These calculated values have been blurred a little, so none is exact

When substitutional C on the Al site as a nearest neighbour of the Mg-on-Al substitution in α-Al2O3 is calculated with approximate HSE06 (remark: C_Al–Mg_Al(-4) has rearranged away from the named sites; the host may rearrange around C_Al–Mg_Al(-4); C_Al–Mg_Al(-4) may not be converged), the energy of the -2/-4 transition above the valence band top is 6.42 eV.

We ran approximate HSE06 on N on O's site next to a vacancy of O in hafnon, HfSiO4 and found that its (+2/+1) level measured from the valence band maximum is 2.07 eV.

When a nearest-neighbor pair of P on the Si site and a P_Si substitution in α-quartz SiO2 is calculated with approximate HSE06 (remark: the host may rearrange around P_Si–P_Si(0)), the transition level above valence band (+2/0) is 4.53 eV.

When boron replacing a carbon atom paired with sulfur at a carbon site in diamond is calculated with approximate HSE06, the 0/-1 level, VBM-referenced is 4.68 eV.

When the N_As-V_As complex in cubic GaAs is calculated with approximate HSE06 (remark: N_As–v_As can rearrange into a lower defect), the transition level above valence band (+1/-1) is 0.72 eV.

We ran approximate HSE06 on interstitial fluorine beside a vacant gallium site in wurtzite GaN in P63mc (remark: v_Ga–F_i(0) can rearrange into a lower defect; v_Ga–F_i can rearrange into a lower defect) and found that its thermodynamic 0/-1 level above the valence band is 1.94 eV.

We ran approximate HSE06 on N on the S site beside Cl substituting for S in tungstenite (WS2) in P63/mmc (remark: at or just beyond a band edge in HSE06) and found that its position of the 0/-1 level above the VBM is 1.04 eV.

We ran approximate HSE06 on the N_O-Si_Hf complex in m-HfO2 (remark: N_O–Si_Hf(+5) can rearrange into a lower defect; N_O–Si_Hf(+4) has rearranged away from the named sites) and found that its ε(+5/+4) referenced to the valence band edge is -0.3 eV.

When a complex of niobium replacing a titanium atom and a vacant titanium site in rutile TiO2 is calculated with approximate HSE06 (remark: sensitive to the host's soft mode; the host may rearrange around Nb_Ti–v_Ti(+1)), the +1/-3 thermodynamic level (from VBM) is 1.16 eV.

When N at a site normally held by O directly beside the Nb-on-Zr substitution in monoclinic ZrO2 is calculated with approximate HSE06 (remark: N_O–Nb_Zr(+5) may not be converged), the position of the +5/+3 level above the VBM is 1.47 eV.

We ran approximate HSE06 on O on As's site next to a vacancy of As in zinc-blende AlAs in F-43m (remark: the host may rearrange around O_As–v_As(+1); the host may rearrange around O_As–v_As(0); O_As–v_As can rearrange into a lower defect) and found that its ε(+1/0) above the valence band maximum is 0.62 eV.

When the nearest-neighbour pair of substitutional B on the Si site and the Al-on-Si substitution in beta-Si3N4 is calculated with approximate HSE06, the transition level for -1/-2 relative to the VBM is 2.34 eV.

When gallium on the antimony site in GaSb-I is calculated with approximate HSE06 (remark: Ga_Sb(0) may not be converged; Ga_Sb(-1) may not be converged), the (0/-1) level measured from the valence band maximum is 0.46 eV.

We ran approximate HSE06 on a complex of one Zr atom in place of a host Sc atom and the V_Sc defect at nearest-neighbour separation in C-type Sc2O3 (remark: the host may rearrange around Zr_Sc–v_Sc(+1)) and found that its location of ε(+1/-2) above the valence band edge is 1.56 eV.

When a nearest-neighbor pair of a boron atom occupying a carbon site and a boron atom occupying a carbon site in 3C-SiC is calculated with approximate HSE06 (remark: at or just beyond a band edge in HSE06), the ε(+4/+1) − E_V is -0.13 eV.

We ran approximate HSE06 on N at an interstitial site adjacent to the C_Si substitutional defect in silicon and found that its location of ε(0/-1) above the valence band edge is 0.89 eV.

We ran approximate HSE06 on a complex of Y occupying one Hf site and Mg occupying one Hf site at nearest-neighbour separation in HfZrO4 in Pc (an ordered alloy) (remark: Mg_Hf–Y_Hf(-3) can rearrange into a lower defect; Mg_Hf–Y_Hf can rearrange into a lower defect) and found that its -1/-3 level relative to the VBM is 1.34 eV.

When a Si_Al substitution paired with a Zr atom occupying an Al site in wurtzite AlN in P63mc is calculated with approximate HSE06 (remark: the host may rearrange around Si_Al–Zr_Al(-1)), the E(0/-1) − E_VBM is 4.94 eV.